crystal & space group & system & method & remark & trap level E$_t$ − E$_v$ (+/0) [eV] \\
\hline
monoclinic C$_6$H$_3$Cl$_2$OCs & P2$_1$/c & vacancy on the C sublattice & ML-r2SCAN+rVV10 with HSE06 band edges & further charges may be stable & 0.42 \\
CaH2 & Pnma & La on Ca's site & ML-r2SCAN with HSE06 band edges & further charges may be stable & 3.74 \\
NaBiSe2 & R-3m & interstitial Bi & ML-HSE06 & further charges may be stable & 1.56 \\
Lu2O2(O2) & C2/m & Cl on O's site & ML-HSE06 & further charges may be stable & 2.31 \\
ErBi2O4Cl & P4/mmm & Cl on O's site & ML-HSE06 & further charges may be stable; 4f levels left out & 2.50 \\
trigonal Ga$_2$SeS & P$\bar{3}$m1 & S self-interstitial & ML-r2SCAN with HSE06 band edges & further charges may be stable & 0.12 \\
CuZn2GaSe4 & I-42m & Al on Zn's site & ML-DD-RSH-CAM & further charges may be stable & 2.44 \\
TmAs & F-43m & Zr on Tm's site & ML-r2SCAN+rVV10 with HSE06 band edges & further charges may be stable; 4f levels left out & 1.51 \\
Sr3P4 & Fdd2 & C on P's site & ML-HSE06 & further charges may be stable & 0.71 \\
orthorhombic Sr$_5$Al$_3$Ga$_3$O$_{14}$ & Cmc2$_1$ & Ga on the Sr site & ML-r2SCAN with HSE06 band edges & further charges may be stable & 3.22 \\
orthorhombic magnesium aluminate & Pnma & Mg self-interstitial & ML-HSE06 & further charges may be stable & 6.87 \\
Na2SiS3 & P-1 & Na on S's site & ML-HSE06 & further charges may be stable & 2.77 \\